Ca₂BeAs₂ (space group P-42m) by ML-DFT (r2SCAN) => valence-band hole effective mass 0.4 mₑ
BeH₄S₂I₂ (space group Cmm2) by ML-r2SCAN+rVV10 => valence-band hole effective mass 1.4 mₑ